Estimated by a model fitted to DFT

Within ML-predicted r2SCAN+rVV10, Ti2AlC (0001) covered by ScB12 (110) is found to have an interfacial work of separation of 5.61 J/m2.
Within ML-predicted r2SCAN+rVV10, F-43m InP(100) on Pnma SrSnO3(101) is found to have an interfacial work of separation of 1.43 J/m2.
Within ML-predicted r2SCAN+rVV10, C-terminated Ti3AlC (001) covered by Tl (0001) (remark: this method has passed no lab check, and failed one on pairs that react) is found to have an interfacial work of separation of 1.5 J/m2.
Within ML-predicted r2SCAN+rVV10, LiOH (001) covered by tetragonal MoO2 (001) (remark: this method failed a lab check: work of separation) is found to have an interfacial work of separation of 1.61 J/m2.
CoGe (001) covered by NbIr (110) was studied in ML-predicted r2SCAN+rVV10, where its interfacial work of separation equals 4.5 J/m2.
Fm-3m Au(100) on P-31m SrSb2O6(10-12) was studied in ML-predicted r2SCAN+rVV10 (remark: this method failed a lab check: work of separation), where its interfacial work of separation equals 0.87 J/m2.
monoclinic MoO2 (100) covered by Pt (100) was studied in ML-predicted r2SCAN+rVV10, where its interfacial work of separation equals 2.09 J/m2.
P42/m La2Pd2O5(110) on C2/c SrAl4O7(100) was studied in ML-predicted r2SCAN+rVV10, where its interfacial work of separation equals 1.53 J/m2.